crystal, space group, method, elastic stiffness C44 [GPa]
AgSr2CrF8, P2_1/c, ML-r²SCAN+U, 27.0
Dy3V3Ga7Si3Pt4, P4/mmm, ML-DFT (r2SCAN), 77.2
PrBi2O4Cl, P4/mmm, ML-DFT (r2SCAN), 18.0
LiLuScCrSi2, P4/mmm, ML-DFT (r2SCAN), 71.9
CuAl2S4, R-3m, ML-DFT (r2SCAN), 11.7
MoMnSi2, Amm2, ML-DFT (r2SCAN), 128.4
AgScSn2Se4, P2/m, ML-r²SCAN+rVV10, 32.7
C11H14Ag2I3NO2, P-1, ML-r²SCAN+rVV10, 6.7
SrY2Au4Ga2, C2/m, ML-DFT (r2SCAN), 32.6
RbAg2F5, C2/c, ML-DFT (r2SCAN), 14.6
TiRu5Mn4, R3, ML-DFT (r2SCAN), 112.3
Cd3TeS2, Cc, ML-r²SCAN+rVV10 and r²SCAN, 18.5
Ba2RhPdBi4, Amm2, ML-r²SCAN+rVV10, 21.8
Ni6InSi, P4/mmm, ML-DFT (r2SCAN), 116.8
Cu6ZnGe, P-6m2, ML-DFT (r2SCAN), 43.1
CsCr(CO3)2, R-3, ML-r²SCAN+U, 16.9
BaPt2Sn, Pmmn, ML-DFT (r2SCAN), 13.5
Zr4NiRu, I422, ML-DFT (r2SCAN), 20.9
CdGeTe3, P-1, ML-DFT (r2SCAN), 9.2
Li2PdZn, F-43m, ML-DFT (r2SCAN), 45.5
LaInGaSn, Pmmm, ML-DFT (r2SCAN), 36.1
Ca6Ga7S16F, I-42d, ML-DFT (r2SCAN), 20.0
SrLa3Y4In2, P-4m2, ML-DFT (r2SCAN), 26.1
Ba2MoO4, Immm, ML-r²SCAN+U, 47.3